Learned estimates of DFT results for possibly hypothetical materials (not calculations)

We ran ML-r2SCAN meta-GGA on tetragonal ZrBiOTe in P4/nmm and found that its interband part of Im ε(ω) at a photon energy of 0.5 eV is 15.

We ran ML-r2SCAN meta-GGA on YHf2Pd3 in P4/mmm and found that its S-wave velocity V_S is 1.8 km s⁻¹.